Q: What does ML-r2SCAN give for orthorhombic Hf₃B [Immm]?
A: The ΔEf is -0.31 eV atom⁻¹.

Q: What does ML-PBE0 give for monoclinic Y₃Tl₄InO₁₂ [C2/m]?
A: The ΔEf is -1.88 eV atom⁻¹.

Q: What does ML-r2SCAN give for Sr3CaHf3H4PdSe12 [P21/m]?
A: The ΔEf is -1.40 eV atom⁻¹.

Q: What does ML-r2SCAN give for tetragonal Hf₂NiRh₅ [P4/mmm]?
A: The ΔEf is -0.71 eV atom⁻¹.

Q: What does ML-r2SCAN give for monoclinic Ba₅Nd₃Ta₂AlSn₃O₂₂ [Cm]?
A: The ΔEf is -3.03 eV atom⁻¹.

Task: estimate the ML-r2SCAN result for Ni3Ir [Pmmn].
Answer: ΔEf 0.03 eV atom⁻¹

Q: What does ML-r2SCAN give for C8H17BrN2 [P21]?
A: The ΔEf is -0.21 eV atom⁻¹.

Task: estimate the ML-r2SCAN result for rhombohedral SrY₃Pd₈ [R3m].
Answer: ΔEf -0.77 eV atom⁻¹

Q: What does ML-r2SCAN+rVV10 give for trigonal H₁₂C₁₃SO₄F₂ [P-3m1]?
A: The ΔEf is -0.34 eV atom⁻¹.

Q: What does ML-r2SCAN give for trigonal Ta₂Ti₂Mn₆BeSi [P-3m1]?
A: The ΔEf is -0.22 eV atom⁻¹.

Q: What does ML-r2SCAN+rVV10 give for tetragonal Sc₅Ge₂Sb [I4/mcm]?
A: The ΔEf is -0.89 eV atom⁻¹.

Q: What does ML-r2SCAN give for orthorhombic La₅PdAu₂ [Pbam]?
A: The ΔEf is -0.65 eV atom⁻¹.